Ta2Se/ML Bi2Se3 junction by ML-r2SCAN+rVV10 with HSE06 band edges (remark: this method failed a lab check) -> E_c − E_F at the interface -0.8 eV
NbSe2/ML α-In2Se3 (tetrahedral In down) junction by ML-r2SCAN+rVV10 with HSE06 band edges (remark: this method failed a lab check) -> E_c − E_F at the interface 1.3 eV
HfSiS/ML WSSe (Se side down) junction by ML-r2SCAN+rVV10 with HSE06 band edges (remark: this method failed a lab check) -> E_c − E_F at the interface 1.5 eV
Pt3Sn(111)/ML PtTe2 junction by ML-r2SCAN+rVV10 with HSE06 band edges (remark: this method failed a lab check) -> E_c − E_F at the interface 0.9 eV